| compound | symmetry | system | theory | remark | result |
|---|---|---|---|---|---|
| K (110)–Mo-terminated MoB2 (0001) interface | - | - | ML-r²SCAN+rVV10 | this method failed a lab check | work of separation W_sep 1.16 J m-2 |
| Mn2YGeC | Cmcm, #63 | - | ML-r2SCAN meta-GGA | - | bulk elastic modulus 106 GPa |
| NiW4S8 (nickel tungsten sulfide) | R3m, #160 | W(S) center, optimal growth conditions for forming the defect | ML-r²SCAN with HSE06 band edges | further charges may be stable | formation energy (E_F = E_g/2) 5.35 eV |
| InAs/In0.375Al0.625As0.125Sb0.875 on InP(001) | - | - | ML-HSE06 + SOC | this method failed a lab check | CBM of In0.375Al0.625As0.125Sb0.875 relative to InAs 1.09 eV |
| La2MgZr2Ir9 intermetallic | F-43m, #216 | - | ML-r2SCAN meta-GGA | - | predicted band-gap energy 0.00 eV |
| Mg2Ni17 intermetallic | P6_3/mmc, #194 | - | ML-r2SCAN meta-GGA | - | modulus of rigidity (G) 85 GPa |
| YPtNpO6 (yttrium platinum neptunium oxide) | P-31c, #163 | - | ML-r2SCAN meta-GGA | - | electron effective mass 16.7 m0 |
| TiOsN4O14 | P-62m | - | ML-r²SCAN+U+rVV10 | without LO-TO splitting | maximum zone-center phonon frequency (no LO-TO splitting) 1635 1/cm |
| Hf in the Al matrix (T = 750 K) | - | - | ML-r2SCAN meta-GGA | - | free energy of solute segregation to grain boundaries -0.32 eV |
| SrIrSb (strontium iridium antimonide) | C2/m, #12 | (120) facet | ML-r2SCAN meta-GGA | - | ΔE_NH3* (r2SCAN) -0.92 eV |
| LuGa2 | C2/m | Ga migration by the interstitial mechanism, path: the easiest | ML-r²SCAN on a learned potential's paths | - | migration energy barrier 0.33 eV |
| Co3Sb3Te2Ir2Rh2O12 | P-1, #2 | - | ML-r2SCAN meta-GGA | - | formation enthalpy -1.05 eV/atom |
| Au3PdIr8Zr3Mg | P4mm, #99 | - | ML-r2SCAN meta-GGA | - | predicted band-gap energy 0.00 eV |
| MgNi2Bi intermetallic | Cmmm, #65 | - | ML-r²SCAN+rVV10 | - | modulus of rigidity (G) 28.4 GPa |
| Ba4Ti11O26 (barium titanium oxide) | P1, #1 | (01-2) facet, from the bulk band edges | ML-r2SCAN meta-GGA | - | valence band maximum below the vacuum level 6.49 eV |
| Ag(111) on Nb2O5(110) (B-type pentoxide structure) | - | - | ML-r²SCAN+rVV10 with HSE06 band edges | - | electron injection barrier 1.27 eV |
| Ba2Hf3S8 (barium hafnium sulfide) | C2/m, #12 | - | ML-r²SCAN and r²SCAN+rVV10 | - | ε_s 17.2 |
| GeAsSe (001)/ZnGeN2 (100) heterointerface | - | - | ML-r²SCAN+rVV10 with HSE06 band edges | - | VBM of GeAsSe relative to ZnGeN2 0.12 eV |
| ScTi3Mn8 | Cm | - | ML-r2SCAN meta-GGA | - | bulk elastic modulus 73 GPa |
| cubic ZnS (110)/Si (100) | - | - | ML-r²SCAN+rVV10 | this method failed a lab check | work of separation W_sep 1.14 J m-2 |
| BiScS3 | R3m | interstitial Bi, in the growth that favours it most | ML-r²SCAN+rVV10 with HSE06 band edges | further charges may be stable | formation energy (E_F = E_g/2) 1.48 eV |
| Nb2V2InO8 (niobium vanadium indium oxide) | P1, #1 | - | ML-HSE06, on the structure from r²SCAN+U | - | electronic contribution to the dielectric constant 6.30 |
| GaAl3Sb4 | P-43m | - | ML-HSEsol | - | ε_s 12.1 |
| Sr6Y2Fe4O15 (strontium yttrium iron oxide) | C2/m, #12 | - | ML-r²SCAN+U and HSE06 | - | ε_s 20.8 |